# Surrogate-model predictions for possibly hypothetical materials

| Formula | Symmetry | Case | Method | Remark | Result |
|---|---|---|---|---|---|
| As<sub>28</sub>Ge<sub>20</sub>Se<sub>52</sub> glass | - | - | ML-r2SCAN+rVV10 | a learned potential made the glass | elastic modulus (E) 18.4 GPa |
| solid solution of iodine in aluminum at a temperature of 700 K | - | - | ML-r2SCAN | - | grain boundary segregation free energy -1.77 eV |
| AcMn2Si2 | I4/mmm | - | ML-HSE06 | - | predicted energy gap 0.00 eV |
| Zn<sub>3</sub>AlGaO<sub>6</sub> | R3m | - | ML-r2SCAN | - | optical dielectric constant 3.77 |
| RbKThBr<sub>6</sub> | P-31c | Rb vacancy (V<sub>Rb</sub>), in the growth that favours it most | ML-r2SCAN+rVV10 with HSE06 band edges | further charges may be stable | formation energy with the Fermi level at midgap 0.27 eV |
| Dy(0001)/GaF<sub>3</sub>(11-20) interface | - | - | ML-r2SCAN+rVV10 with HSE06 band edges | this method failed a lab check; 4f levels left out | n-type Schottky barrier 0.54 eV |
| 98SiO<sub>2</sub>-2ZrO<sub>2</sub> glass (mol%) | - | - | ML-r2SCAN with HSE06's shift | a learned potential made the glass; this method failed a lab check | predicted Tauc optical gap 6.91 eV |
| Na<sub>4</sub>CaMgSi<sub>2</sub> | P-43m | - | ML-r2SCAN, quasi-harmonic to first order | - | r²SCAN orientation-averaged coefficient of linear thermal expansion at 300 K 29.7 ppm/°C |
| RbSrMn<sub>4</sub>As<sub>4</sub> | P4/mmm | - | ML-r2SCAN | - | elastic shear modulus 22.8 GPa |
| Mg<sub>2</sub>CoTeO<sub>6</sub> | P2<sub>1</sub>/c | neutral O vacancy (V<sub>O</sub>), O-rich | ML-r2SCAN+U | - | E<sub>form</sub> 3.43 eV |
| YAu<sub>2</sub>O<sub>4</sub>(OH) | Iba2 | - | ML-r2SCAN | - | formation energy -1.36 eV per atom |
| AlSb(110)–V<sub>3</sub>Ge interface | - | - | ML-r2SCAN | - | interfacial energy γ 1.14 J/m^2 |
| GaAl<sub>2</sub>N<sub>3</sub> | Cm | Si dopant on an Al site (Si<sub>Al</sub>) | ML-DD-RSH-CAM | further charges may be stable | donor level (+/0) above E<sub>v</sub> 5.42 eV |
| Sr<sub>5</sub>Mo<sub>2</sub>N<sub>7</sub> | P-1 | - | ML-r2SCAN+rVV10 | - | formation energy -1.17 eV per atom |
| Hf<sub>9</sub>Mn<sub>3</sub>Ge<sub>2</sub> | P4/nbm | (0 0 1) face | an ML model of the study of adsorption in HSE06 (starting from r2SCAN's structures) | - | HSE06-calculated oxygen adsorption energy ΔE_O -3.43 eV |
| MoSb<sub>2</sub>S | P-1 | - | ML-r2SCAN | - | incompressibility 54 GPa |
| Ca<sub>6</sub>SiO<sub>8</sub> | Fm-3m | - | ML-r2SCANh | - | total (electronic + ionic) dielectric constant 11.3 |
| Sr<sub>3</sub>LaGa<sub>4</sub>Co<sub>10</sub> | R-3m | (10-14) face | ML-r2SCAN | - | surface energy σ 1.09 J/m^2 |
| C<sub>6</sub>H<sub>14</sub>F<sub>4</sub>N<sub>2</sub>O<sub>2</sub>Ti | P-1 | - | ML-r2SCAN+rVV10 | - | effective mass of a hole (m*<sub>h</sub>) 11.2 mₑ |
| Ta<sub>12</sub>Os<sub>4</sub>LiS<sub>4</sub> | P-42m | (0 0 1) face | ML-r2SCAN | - | surface energy σ 0.39 J/m^2 |
| Ru<sub>3</sub>ZnSi<sub>2</sub> | P-3m1 | (0001) face | ML-r2SCAN | - | surface energy σ 2.25 J/m^2 |
| GaSe | P6<sub>3</sub>/mmc | I dopant on a Se site (I<sub>Se</sub>) | ML-r2SCAN+rVV10 with HSE06 band edges | further charges may be stable | donor level (+/0) above E<sub>v</sub> 1.34 eV |
| Mn<sub>2</sub>TiHfO<sub>6</sub> | P2<sub>1</sub>/c | - | ML-HSE06 | - | predicted energy gap 3.47 eV |
| Sc2NpO6 | P42/mnm | (101) surface | ML-r2SCAN | - | E<sub>ads</sub>(O) from r2SCAN 2.70 eV |